Mn6Co2Sb4W3O24 (I4/mcm)
functional: ML-r2SCAN+U and PBEsol+U
sub-gap reflectivity R: 0.160

tetragonal Nd2O2Te(101)/hexagonal MoS2(0001) heterojunction
functional: ML-r2SCAN+rVV10 with HSE06 band edges
remark: 4f levels left out
electron barrier from the substrate into the film: 1.72 eV